Approximate values from a learned model for materials that may not exist (not first-principles results)

Within ML-r2SCAN+rVV10 with HSE06 band edges, Na on Ca's site in Ca4TeSeS2 (I-42m) (in the growth that favours it most) (remark: further charges may be stable) is found to have a formation energy ΔE$_f$ with the Fermi level at the center of the bandgap of 0.28 eV.

$\mathrm{Mg_{B}}$ in rhombohedral B$_3$O$_3$N (R$\bar{3}$m) (defect formation energy minimized over growth conditions) was studied in ML-r2SCAN with HSE06 band edges (remark: further charges may be stable), where its formation energy ΔE$_f$ with the Fermi level at the center of the bandgap equals 2.49 eV.

Within an ML model of the study of a defect (r2SCAN, against HSE06's band edges), $\mathrm{Fe_{H}}$ in monoclinic C$_{15}$H$_{16}$N$_2$O$_6$ (P2$_1$) (remark: further charges may be stable) is found to have a defect formation energy at mid-gap under the most favorable growth conditions of 2.82 eV.

$\mathrm{Br_{S}}$ in tetragonal BaMnSF (P4/nmm) (defect formation energy minimized over growth conditions) was studied in ML-r2SCAN with HSE06 band edges (remark: further charges may be stable), where its formation energy ΔE$_f$ with the Fermi level at the center of the bandgap equals 0.55 eV.

P on As's site in As2O3 (Cmcm) (in the growth that favours it most) was studied in ML-r2SCAN+rVV10 with HSE06 band edges (remark: further charges may be stable), where its formation energy ΔE$_f$ with the Fermi level at the center of the bandgap equals 0.91 eV.

Within an ML model of the study of a defect (r2SCAN, against HSE06's band edges), $\mathrm{Na_{Ca}}$ in orthorhombic Ca$_3$BaTe$_4$ (Cmmm) (remark: further charges may be stable) is found to have a defect formation energy at mid-gap under the most favorable growth conditions of -0.20 eV.

Within ML-r2SCAN with HSE06 band edges, vanadium on the iridium site in orthorhombic Ir$_2$S$_3$ (Pbcn) (defect formation energy minimized over growth conditions) (remark: further charges may be stable) is found to have a formation energy ΔE$_f$ with the Fermi level at the center of the bandgap of 0.69 eV.

Within ML-r2SCAN with HSE06 band edges, $\mathrm{v_{Pd}}$ in orthorhombic CuPdSbS$_3$ (P2$_1$2$_1$2$_1$) (defect formation energy minimized over growth conditions) (remark: further charges may be stable) is found to have a formation energy ΔE$_f$ with the Fermi level at the center of the bandgap of 1.47 eV.